ML-DFT (r2SCAN) gives CeMgAg (P-62m) a saturation magnetization of 0.162 T.
ML-DFT (r2SCAN) predicts that calcium metaantimonate (P-31m) has an E_ZPE of 72.4 meV atom⁻¹.
ML-r2SCAN+rVV10 with HSE06 band edges gives a H interstitial defect in MgCd3Te4 (I-42m) (in the growth that favours it most) (remark: further charges may be stable) a defect formation energy ΔHD,q (q = +1, EF = EV) of 1.03 eV.
ML-r2SCAN+rVV10 predicts that LaPd2Bi2 (Pnma) has a reflectance at the dip of 44.3 %.
ML-DFT (r2SCAN) predicts that YScFe2As4 (I4/mmm) has a maximum spin moment within an atomic sphere of 2.77 μB.
ML-DFT (r2SCAN) gives Y2Sc26Se9S5N12 (R-3m) a plasmonic figure of merit −ε′/ε″ at 633 nm of 0.28.
ML-DFT (r2SCAN) predicts that TiMnN (P-62m) has a R at λ = 633 nm of 51.7 %.
ML-DFT (r2SCAN) gives Tl3MnSc3Se8 (R-3m) a minimum phonon thermal conductivity of 0.452 W/(m·K).